Estimates, from a fitted model

# ML-estimated melting temperature [K]
MnHoGaTe4: 1215
SeF4: 250
ZnSiAs1.5P0.5: 1392
GeP2 (space group Pa-3, cubic): 986
K0.98Ni1.02: 710
Li2CaSnS4: 1264
LaP3Sr3 (space group Cmce, orthorhombic): 1792
Sm0.4Ho0.6S0.99O0.006: 2308
ErPSe4 (space group Ibam, orthorhombic): 1191
F2: 78.0
ErH3: 1383
RbK9CdTl3F21: 1020
Br6K3La: 895
ReSn5: 933
Cd3As: 719
Cu8SnS6 (space group F-43m, cubic): 1235
K2MgSi5S12: 1023